Machine-learning estimates for known or invented materials.

amorphous Se oxynitride with 64% N / ML-r²SCAN (remark: a learned potential made the glass) / static dielectric constant: 9.0
K₀.₅Ag₀.₅TaO₃–BaSnO₃ heterointerface, (001) orientation, at the in-plane lattice constant of PbHfO₃ / an ML model of a dielectric-dependent hybrid with spin–orbit coupling (remark: this method failed a lab check) / electron barrier from the first layer into the second: -0.92 eV
a-P₀.₆₆Si₀.₂Y₀.₁₄O₂.₂₆ / ML-r²SCAN (remark: a learned potential made the glass) / static dielectric constant: 5.48
C₂H₈ClN₅O (P-1) / ML-r²SCAN / electronic permittivity by r2SCAN: 2.64
BaIn2SnO6 (R3) / ML-r²SCAN / electron effective mass: 0.264 electron masses
Cd₆Ti₂ZrO₁₂ (P4/mcc) / ML-B3LYP / static dielectric constant: 34.9
AlAs0.1875Sb0.8125/InP on Al0.0625Ga0.9375As0.3125Sb0.6875(001) / ML-HSE06 with spin–orbit coupling (remark: this method failed a lab check) / hole barrier from the first layer into the second: 0.60 eV
GaAs–Zn₀.₃₁₂₅Cd₀.₆₈₇₅S heterointerface, (001) orientation, at the in-plane lattice constant of InP / ML-HSE06 with spin–orbit coupling (remark: this method failed a lab check) / hole barrier from the first layer into the second: 1.42 eV
a-Al₀.₆₁Zr₀.₃₂Sr₀.₀₇O₁.₆₃ / ML-r²SCAN+rVV10 (remark: a learned potential made the glass) / formation energy: -3.38 eV/atom
GaAs/GaAs0.25P0.75 on InP(001) / ML-HSE06 with spin–orbit coupling (remark: this method failed a lab check) / electron barrier from the first layer into the second: 0.20 eV
orthorhombic perovskite-type NaTaO₃(120) with an Os(0001) overlayer / ML-r²SCAN+rVV10 with HSE06 band edges / electron barrier: 0.67 eV
W₀.₇₅B₀.₁₇C₀.₀₅Ti₀.₀₃ metallic glass / ML-r²SCAN (remark: a learned potential made the glass) / density: 16.45 g/cm³
ZnLi₂I₃Cl (Pnma), Li–Zn antisite pair, charge: 0 / ML-r²SCAN / energy to exchange two nearby atoms: 0.64 eV
Sc₂TiSi₆Sn₄O₂₁ (C2/m) / ML-r²SCAN+rVV10 / shear modulus: 43.1 GPa
AgInHfSe2S2 (P4122), (110) surface / ML-r²SCAN / ionization energy: 5.76 eV
magnesium hafnate (11-20) (R3c) / ML-r²SCAN / ionization energy: 6.77 eV
amorphous aluminum silicon oxynitride (Al₀.₈₆Si₀.₁₄O₁.₃₄₆N₀.₁₅) / ML-r²SCAN (remark: a learned potential made the glass) / static dielectric constant: 8.2
Ga₇Sr₆O₁₆Cl (I-42d) / ML-r²SCAN / electron effective mass: 0.40 electron masses
PuY₂Li₃S₆ (C2/m) / ML-r²SCAN / hole mass: 12.2 m_e
1T-TaS₂–monolayer PdSe₂ interface / ML-r²SCAN+rVV10 / unrelaxed work of separation: 0.29 J/m²
InAs–In₀.₆₈₇₅Ga₀.₃₁₂₅As heterointerface, (110) orientation, at the in-plane lattice constant of In₀.₄₃₇₅Al₀.₅₆₂₅As / ML-HSE06 with spin–orbit coupling (remark: this method failed a lab check) / hole barrier from the first layer into the second: 0.12 eV
P63/mmc Nb4AlC3(0001) on Pnma Ni2Ge(100) / ML-r²SCAN+rVV10 (remark: this method failed a lab check) / work of separation: 4.30 J/m²
ErKO2 (R-3m), Ni substitutional on Er / ML-DD-RSH-CAM (remark: further charges may be stable; 4f levels left out) / transition level above valence band (0/-1): 2.23 eV
Nb₃Si(100) [P4₂/n]/Ba₂ZrS₄(001) [I4/mmm] / ML-r²SCAN+rVV10 with HSE06 band edges (remark: this method failed a lab check) / electron barrier: -0.79 eV